These calculated values have been blurred a little, so none is exact.

The electron barrier that approximate r2SCAN with hybrid band edges assigns to a film of a-ZrO$_2$ on In$_2$AsP (remark: a learned potential made the glass; this method failed its lab check) is 2.5 eV.
The value we adopt for the approximate r2SCAN+rVV10 with HSE06 band edges electron barrier of P6/mmm YSi2(10-10) on C2/m Lu2Si2O7(110) (remark: this method failed a lab check: a barrier's change between two metals on one substrate) is 2.81 eV.
Applied to orthorhombic Sb$_2$S$_3$(100) with a hexagonal Mg(0001) overlayer (remark: this method failed a lab check: a barrier's change between two metals on one substrate), approximate r2SCAN+rVV10 with HSE06 band edges gives the electron barrier as about 0.4 eV.
Property: electron barrier; system: tetragonal BaSrTi$_2$O$_6$(110) [perovskite (100)] with a hexagonal NbSi$_2$(0001) overlayer (remark: this method failed a lab check: a barrier's change between two metals on one substrate); approximate r2SCAN+rVV10 with HSE06 band edges value: about 0.68 eV.
Approximate r2SCAN+rVV10 with HSE06 band edges electron barrier for orthorhombic Cs$_2$P$_3$(001) with a tetragonal Mo$_2$N(001) overlayer (remark: this method failed a lab check: a barrier's change between two metals on one substrate): about 1.76 eV.
For a TiS/ZnO(10-10) Schottky contact (remark: this method failed its lab check), we find the approximate r2SCAN with HSE06 band edges electron barrier to be about -0.5 eV.
According to approximate r2SCAN+rVV10 with HSE06 band edges, the electron barrier for Ta(100)/1L HfSe$_2$ (remark: this method failed a lab check: a barrier's change between two contacts, against spectra) equals about 0.15 eV.
For Fm-3m Pb(110) on Pna21 ZnSiN2(010) (remark: this method failed a lab check: a barrier's change between two metals on one substrate), we find the approximate r2SCAN+rVV10 with HSE06 band edges electron barrier to be about 2.64 eV.
Turning to V3Si on BeTe(001) (remark: this method failed a lab check: a barrier's change between two contacts on one III–V crystal; this method failed a lab check: a barrier's change between two nitrides or other such compounds on Si or Ge), the approximate r2SCAN with HSE06 band edges electron barrier amounts to 2.14 eV.
